Values estimated by a neural network (not calculations):

compound & space group & system & functional & result \\
\hline
BaIn2O2S2 & Pc, monoclinic & T/K = 300 & ML-r2SCAN+rVV10 & lattice thermal conductivity without isotope scattering 1.7 W/mK \\
Na2Ba6Sb5HO & I4/mcm & at 300 K & ML-r2SCAN+rVV10 & lattice thermal conductivity without isotope scattering 1.1 W/mK \\
barium strontium oxide (BaSr2O3) & P42/mbc, tetragonal & - & ML-r²SCAN & lattice contribution to the thermal conductivity at 300 K (directional average, single isotope per element, r2SCAN + BTE) 3 W/mK \\
magnesium zinc sulfide (Mg2ZnS3) & Cc, monoclinic & - & ML-r2SCAN+rVV10 & lattice contribution to the thermal conductivity at 300 K (directional average, single isotope per element, r2SCAN + BTE) 13 W/mK \\